- ZnSeTe (Te fraction 0.5)/Al0.0625Ga0.9375As0.25P0.75 heterostructure, coherently strained to (110)-oriented Zn0.8125Cd0.1875S: ML-HSE06 + spin-orbit coupling estimated band gap of the first layer 1.36 eV
- Al0.3125Ga0.6875As0.5P0.5/In0.1875Al0.8125As0.1875P0.8125 on GaAs(110): ML-HSE06 + spin-orbit coupling estimated band gap of the first layer 1.90 eV
- GaP/InGaP (In fraction 0.125) heterostructure, coherently strained to (001)-oriented GaAs: ML-HSE06 + spin-orbit coupling estimated band gap of the first layer 1.53 eV
- In0.125Al0.625Ga0.25As0.25Sb0.75/AlGaSb (Al fraction 0.8125) heterostructure, coherently strained to (001)-oriented GaAs0.375P0.625: ML-HSE06 + spin-orbit coupling estimated band gap of the first layer 0.58 eV
- In0.0625Al0.3125Ga0.625N/In0.25Al0.4375Ga0.3125N heterostructure, coherently strained to (0001)-oriented GaN: ML-HSE06 + spin-orbit coupling estimated band gap of the first layer 3.55 eV
- Al0.6875Ga0.3125As0.3125Sb0.6875/ZnSeTe (Te fraction 0.8125) heterostructure, coherently strained to (110)-oriented In0.375Al0.625As: ML-HSE06 + spin-orbit coupling estimated band gap of the first layer 1.08 eV
- In0.3125Ga0.6875As0.375P0.625/In0.75Ga0.25As0.125P0.875 heterostructure, coherently strained to (001)-oriented GaAs: ML-HSE06 + spin-orbit coupling estimated band gap of the first layer 1.59 eV
- InGaAs (In fraction 0.8125)/InAs heterostructure, coherently strained to (001)-oriented InP: ML-HSE06 + spin-orbit coupling estimated band gap of the first layer 0.417 eV